Surrogate-model predictions

Cu (001) on top of β-silicon nitride-structured Si3N4 (0001); ML-r2SCAN+rVV10 (remark: this method failed its lab check); work of separation W_sep: 1.66 J/m^2
Nb3Te (110)/Ca2Ga2O5 (010); ML-r2SCAN+rVV10 (remark: this method failed a lab check: work of separation); work of separation W_sep: 3.15 J/m^2
YH2 (111)/RuO2 (100); ML-r2SCAN+rVV10; work of separation W_sep: 4.27 J/m^2
TaN (11-20) (P-6m2)/K2HgO2 (110); ML-r2SCAN+rVV10 (remark: this method failed a lab check: work of separation); work of separation W_sep: 3.62 J/m^2